These calculated values have been blurred a little, so none is exact.

The approximate r²SCAN segregation free energy at grain boundaries (ΔF_seg) for Rh with Au in solid solution (600 K) is about -0.7 eV.
For Mo with H in solid solution (600 K), the segregation free energy at grain boundaries (ΔF_seg) at the approximate r²SCAN level of theory is about -0.75 eV.
Approximate r²SCAN predicts the segregation free energy at grain boundaries (ΔF_seg) for Pt with Ta in solid solution (500 K) to be about 0.10 eV.
For the segregation free energy at grain boundaries (ΔF_seg) of Pt with S in solid solution (850 K), approximate r²SCAN yields -1.00 eV.
The short answer is that the approximate r²SCAN segregation free energy at grain boundaries (ΔF_seg) for Ag with La in solid solution (500 K) is -1.1 eV.
The entry for Pt with Au in solid solution (500 K) records the approximate r²SCAN segregation free energy at grain boundaries (ΔF_seg) as about -0.2 eV.
Q: What is the approximate r²SCAN segregation free energy at grain boundaries (ΔF_seg) for Sc in an hcp Co matrix (T = 850 K)? A: about -0.49 eV.
The approximate r²SCAN segregation free energy at grain boundaries (ΔF_seg) for Cd in an hcp Co matrix (T = 400 K) is -0.28 eV.
Approximate r²SCAN segregation free energy at grain boundaries (ΔF_seg) for Mo with Ru in solid solution (650 K): about -1.1 eV.
